Machine-learning estimates, not calculations

[ML-estimated HSE06 hybrid DFT] wurtzite GaN [P63mc], F on N's site next to Hf on Ga's site: binding energy (positive if they attract) (Fermi level at the conduction band's bottom) = 0.52 eV
[ML-estimated HSE06 hybrid DFT] monoclinic HfO2 [P21/c], Be on the Hf site complexed with N at an interstitial site: binding energy (positive if they attract) (Be_Hf(-2) + N_i(-3) → Be_Hf–N_i(-5)) = -0.75 eV
[surrogate HSE06 hybrid DFT] 3C-SiC [F-43m], Cl on the Si site complexed with N on the C site (remark: shallow levels aren't counted): transition level below conduction band (+2/+1) = 1.02 eV
[surrogate HSE06 hybrid DFT] low quartz (SiO2), Y on the Si site complexed with an O interstitial: binding energy (positive if they attract) (Y_Si(0) + O_i(+1) → Y_Si–O_i(+1)) = 2.17 eV
[ML-predicted HSE06 hybrid DFT] theta-Al2O3 [C2/m], Sc on the Al site complexed with Ni at an interstitial site: binding energy (positive if they attract) (Sc_Al(0) + Ni_i(0) → Sc_Al–Ni_i(0)) = 0.35 eV
[surrogate HSE06 hybrid DFT] wurtzite AlN [P63mc], B on the Al site complexed with Mn at an interstitial site (remark: shallow levels aren't counted): transition level below conduction band (+3/+2) = 4.6 eV
[ML-estimated HSE06 hybrid DFT] zinc-blende GaAs [F-43m], Hf on the Ga site complexed with O at an interstitial site: binding energy (positive if they attract) (Fermi level at mid-gap) = 0.36 eV
[ML-predicted HSE06 hybrid DFT] m-ZrO2, Ga on the O site complexed with P on the Zr site (remark: shallow levels aren't counted): transition level below conduction band (+6/+4) = 3.55 eV
[ML-predicted HSE06 hybrid DFT] HfZrO4 [Pc], K on the Zr site complexed with S on the O site, an ordered alloy: binding energy (positive if they attract) (between neutral defects) = 3.44 eV